Predictions of a model fitted to DFT for materials that may not exist (not first-principles results).

Calculations on the (013) surface of Cr6B5 [Amm2] with ML-PBEsol yield a surface energy of 3.55 J/m2. With ML-r2SCAN with HSE06 band edges, we obtain for α-Ga2O3(0001) covered by Nb3Sn (remark: this method failed a lab check) an electron barrier of 0.68 eV. With ML-r²SCAN, we obtain for K4O4Sb [I4/m, tetragonal] an estimated band gap of 0.24 eV. With ML-r2SCAN with HSE06 band edges, we obtain for a Mn dopant on a Ga site (MnGa) in gallium phosphide [P6_3mc, hexagonal] (remark: further charges may be stable) a transition level above valence band (0/-1) of 0.39 eV. With ML-r2SCAN, from the Fermi surface, we obtain for Sb3Sc4Se [Cmmm, orthorhombic] a mean plasma frequency of 3.49 eV. Calculations on crystalline Nb3VC4/a-HfO2 with ML-r²SCAN (remark: a learned potential made the glass) yield a unrelaxed work of separation of 1.47 J/m². Calculations on Ag2O2Te [P2_1, monoclinic] with ML-r2SCAN+rVV10 yield a bulk modulus of 45.4 GPa. With ML-HSE06, we obtain for Mn15ZnPt3O22 [Cmmm] an electronic permittivity of 5.16. Calculations on the ZrSiTe–MoSSe monolayer (S side down) interface with ML-r2SCAN+rVV10 yield a unrelaxed work of separation of 0.29 J/m². Calculations on amorphous Co78W12Zr10 with ML-r²SCAN (remark: a learned potential made the glass) yield a density of 10.25 g/cm³. With ML-r²SCAN, we obtain for SiGe(001) covered by NbGe2 an interface energy of 1.24 J/m². Calculations on a (100)-oriented CuIn surface [Pm-3m, cubic] with ML-r²SCAN yield a work function of 4.28 eV. Calculations on B2Fe2Th [Cmmm, orthorhombic] with ML-r²SCAN yield a bulk modulus of 147 GPa. With ML-HSE06 + spin-orbit coupling, we obtain for the InP/GaAsSb (Sb fraction 0.6875) heterojunction, pseudomorphic on In0.3125Al0.6875As0.875Sb0.125(001) (remark: this method failed a lab check) an electron barrier from the first layer into the second of 0.28 eV. Calculations on CdP16Zn7 [Pc, monoclinic] with ML-r2SCAN+rVV10 yield a mean electron mass of 0.70 m_e. With ML-r2SCAN+rVV10, we obtain for amorphous Zr54Nb46 oxynitride with 6% N (remark: a learned potential made the glass) a formation energy of -3.16 eV/atom.